ML estimates for materials that may not exist (not calculations).

According to ML-DFT-HSE06, monoclinic RbSc₅Se₈ (C2/m, monoclinic) has an estimated energy gap of 1.86 eV.
According to ML-DFT-HSE06, NbV3O9 (Cc) has an estimated energy gap of 1.81 eV.
According to ML-DFT-HSE06, monoclinic IrSb₂O₅ (C2/c, monoclinic) has an estimated energy gap of 0.40 eV.
At the ML-G0W0 with spin-orbit coupling level, monoclinic NaLiBiSbS₄ (C2/c, monoclinic) shows an estimated energy gap of 1.39 eV.
At the ML-DD-RSH-CAM with spin-orbit coupling level, cubic Rb₂PaSbO₆ (Fm3̄m, cubic) shows an estimated energy gap of 6.27 eV.
At the ML-GW (G0W0@r2SCAN) level, triclinic GaZrTaO₆ (P1, triclinic) shows an estimated energy gap of 5.51 eV.
According to ML-DFT-HSE06, monoclinic ordered Ni₂Te₂.₅S₀.₅ (C2/m, monoclinic) has an estimated energy gap of 0.00 eV.
According to ML-DFT-HSE06, trigonal NaLi₂In₄Co₅F₃₀ (P3̄, trigonal) has an estimated energy gap of 4.17 eV.
At the ML-DFT-HSE06 level, monoclinic AgPb₂BCl₈ (P2/m, monoclinic) shows an estimated energy gap of 3.59 eV.
According to ML-DFT-HSE06, trigonal K₂Sn₂BiSbCl₁₂ (P312, trigonal) has an estimated energy gap of 3.59 eV.
According to ML-DFT-HSE06, rhombohedral ZrRe₃ (R3̄m, rhombohedral) has an estimated energy gap of 0.00 eV.
According to ML-DD-RSH-CAM, RbAlSe2 (I-42d) has an estimated energy gap of 4.62 eV.
According to ML-GW (G0W0@r2SCAN), Be2Sn2AsP3 (C2) has an estimated energy gap of 1.67 eV.
At the ML-DD-RSH-CAM level, monoclinic FrRbH₄S₆ (C2, monoclinic) shows an estimated energy gap of 4.93 eV.
According to ML-DFT-HSE06, Li2Mg3ZrO6 (P42/nmc) has an estimated energy gap of 5.82 eV.
At the ML-DFT-HSE06 level, TlCaF5 (Pmn21) shows an estimated energy gap of 4.59 eV.